Machine-learning estimates, not calculations

{"formula": "GaN", "case": "complex of N-site I and a Ga vacancy (IN–VGa)", "xc": "ML-hybrid DFT (HSE06)", "binding energy of the complex ((I_N–V_Ga) (q = -1) from I_N (q = +2) + V_Ga (q = -3), positive if bound) [eV]": 5.12}
{"formula": "wurtzite AlN", "sg": "P63mc", "case": "Ti on Al's site next to interstitial Cl", "xc": "ML-estimated hybrid DFT (HSE06)", "binding energy of the complex (EF = Ev + Eg/2, positive if bound) [eV]": 0.64}
{"formula": "ZnO", "case": "complex of Zn-site La and a Cl interstitial defect (La_Zn–Cl_i)", "xc": "ML-predicted hybrid DFT (HSE06)", "binding energy of the complex ((La_Zn–Cl_i) (q = +2) from La_Zn (q = +1) + Cl_i (q = +1), positive if bound) [eV]": -0.37}
{"formula": "4H-SiC", "case": "complex of C-site O and a Cl interstitial defect (O_C–Cl_i)", "xc": "surrogate hybrid DFT (HSE06)", "binding energy of the complex (neutral defects, positive if bound) [eV]": 3.17}
{"formula": "HfO2", "sg": "Pca21", "case": "N on O's site next to Te on O's site", "xc": "estimated hybrid DFT (HSE06)", "binding energy of the complex (neutral defects, positive if bound) [eV]": 0.66}
{"formula": "rutile SnO2", "sg": "P4_2/mnm", "case": "complex of Sn-site In and a Cr interstitial defect (In_Sn–Cr_i)", "xc": "surrogate hybrid DFT (HSE06)", "binding energy of the complex ((In_Sn–Cr_i) (q = +2) from In_Sn (q = -1) + Cr_i (q = +3), positive if bound) [eV]": 1.68}
{"formula": "GaAs", "case": "complex of Ga-site Al and Ga-site B (AlGa–BGa)", "xc": "estimated hybrid DFT (HSE06)", "binding energy of the complex ((Al_Ga–B_Ga) (q = 0) from Al_Ga (q = 0) + B_Ga (q = 0), positive if bound) [eV]": -0.02}
{"formula": "2H-MoS2", "case": "complex of Mo-site Al and Mo-site W (AlMo–WMo)", "xc": "ML-hybrid DFT (HSE06)", "binding energy of the complex (neutral defects, positive if bound) [eV]": -0.12}